Provenance: each value below was estimated by a machine-learned model emulating the named method, and none was calculated or measured. Some random noise has been added.

Applied to the Sb (0001)/wurtzite-structured AlN (11-20) interface with a sheet density of 2.8e14 B atoms per cm² (remark: not checked against measurements), surrogate r2SCAN gives the work of separation as 0.55 J m-2.
The surrogate r2SCAN relaxed interfacial work of separation for the RuAl (110)/fluorite-structured CaF2 (110) boundary decorated with a sheet density of 6.0e14 B atoms per cm² (remark: not checked against measurements) is about 0.6 J m-2.
Method: surrogate r2SCAN; property: impurity-modified work of separation; structure: the W (110)/rock salt-structured ZrC (001) interface with Zr at a coverage of 1 ML (remark: not checked against measurements); value: about 2.38 J m-2.
For Se on a host lattice site at the junction of TaB2 and Si (111) (remark: an idealized interface), the interfacial segregation energy (energy at the preferred interface site, taking the semiconductor interior as zero) at the surrogate r2SCAN level of theory is -2.4 eV.
This section concerns Fe (110) on MnP-structured NiGe (210) with 7.0 atoms/nm² of Cr where the two meet (remark: this method has passed no lab check, and failed one on pairs that react), whose relaxed separation work (lower of the values for leaving the impurity on the film or on the substrate) in surrogate r²SCAN+rVV10 is 3.30 J m-2.
The surrogate r2SCAN interface segregation energy for one Fe atom in an interstitial position in the interfacial region of CaGe2 (CaSi2 type)/Si (111) (remark: an idealized interface) is -0.65 eV.
Surrogate r2SCAN puts the solute segregation energy (energy with the dopant at its preferred interface site less that with it in the semiconductor) for substitutional Sn on the Ge site in the interfacial region of Mo/Ge (110) (remark: an idealized interface) at about -0.73 eV.
We report the surrogate r²SCAN+rVV10 work of separation (relaxed separated slabs minus the joined interface, per unit area, with the impurity on its preferred side) for In (101) on rock salt-structured LiF (110) with C at 7.5 atoms per nm² between them (remark: this method failed a lab check: a work of adhesion's change between two substrates) as 0.5 J m-2.
The surrogate HSE06 result for the E_bind for neutral pair from neutral constituents (positive if bound) of the O–O complex (O_i–O_i) in zinc-blende ZnSe (#216) is 1.3 eV.
Applied to the Ag (001)/In2O3 (0001) (corundum type) stack with 3.2 Cl atoms per square nanometre between the layers (remark: not checked against measurements), surrogate r2SCAN gives the relaxed work of separation (cost per unit area of detaching the film, with the impurity on the more favourable face) as about 0.38 J m-2.
Going by surrogate HSE06, the binding energy (positive if they attract) (between neutral defects) for a N–Ag defect pair (N<sub>As</sub>–Ag<sub>i</sub>) in AlAs should be 0.31 eV.
Turning to a titanium–oxygen defect pair (Ti_Ge–Oᵢ) in diamond-cubic Ge, the surrogate HSE06 binding energy (positive if they attract) (between neutral defects) amounts to about 1.8 eV.
For substitutional Ge adjacent to a Sc interstitial defect in Si-I, the E_b (neutral pair from neutral constituents, positive = bound) expected from surrogate HSE06 is about 0.15 eV.
The surrogate HSE06 prediction for the total binding energy (fully separated minus clustered, neutral charge states throughout) of the Te3BV cluster in diamond cubic Si (Fd-3m) is 9.4 eV.
For Au(Si)-Ru(Ge) in zinc-blende Si0.5Ge0.5 (an ordered alloy), the complex binding energy (neutral pair from neutral constituents, isolated defects minus complex) expected from surrogate HSE06 is 0.4 eV.
